K4BN2Cl [P21/m], (201) surface by ML-r2SCAN meta-GGA => γ$_{surf}$ 0.26 J/m²
tetragonal Ca$_2$FeSnS$_4$ [I$\bar{4}$2m, #121], Ca diffusion via vacancies, ion charge: 1, path: the easiest by ML-HSE06 on a learned potential's paths => migration barrier 0.80 eV
triclinic CrOI [P$\bar{1}$, #2] by ML-r2SCAN+U+rVV10 (remark: without LO-TO splitting) => highest Γ-point phonon frequency 582 1/cm
tetragonal MgMn$_3$Cr$_8$O$_{16}$ [P$\bar{4}$m2, #115] by ML-r2SCAN+U => hole effective mass 6.9 m0
monoclinic Ca$_3$Y$_4$Mg$_3$O$_{12}$ [P2, #3] by ML-r2SCAN meta-GGA => average LTC at 300 K excluding isotope scattering, from r2SCAN Boltzmann transport calculations 4.2 W/mK
La3Sm2Al3In9Au12 [P21/m] by ML-r2SCAN meta-GGA => shear modulus 33.9 GPa
(11$\bar{2}$2) trigonal potassium nickel(IV) periodate surface [P312, #149] by ML-RPBE => RPBE adsorption energy of O 2.52 eV
TaTe$_2$ (20$\bar{1}$) deposited on SbI$_3$ (0001) by ML-r2SCAN+rVV10 with HSE06 band edges (remark: this method failed a lab check) => E$_c$ − E$_F$ at the interface 0.85 eV